Y4RhCu3 (space group Pmm2), (201) face / ML-DFT-r2SCAN / work function Φ: 3.26 eV
amorphous Si70La19Ca11 oxynitride with 47% N / ML-r²SCAN+rVV10 (remark: a learned potential made the glass) / E-modulus: 116 GPa
fcc Cu(111)/orthorhombic FeP2(001), coincidence cell 3 / ML-r²SCAN+rVV10 with HSE06 band edges (remark: this method failed a lab check) / electron barrier height: 0.87 eV
PbGe2O4·2H2O (space group C2/c) / ML-r²SCAN+rVV10 (remark: without LO-TO splitting) / highest-frequency Γ mode without LO–TO splitting: 3707 cm^-1
Co2HfSnO6 (space group I4_122) / ML-r²SCAN+U / m_e*: 0.39 m_e
Ti36Sn17AgN18 (space group P-6m2) / ML-DFT-r2SCAN / formation energy from the elements: -1.14 eV atom⁻¹
Nd3Pt8Ga3 (space group C2/m), (20-1) face / ML-DFT-r2SCAN / work function Φ: 4.01 eV
CeInOS2 (space group P4/nmm), (100) face / ML-DFT-r2SCAN / E_surf: 0.54 J m-2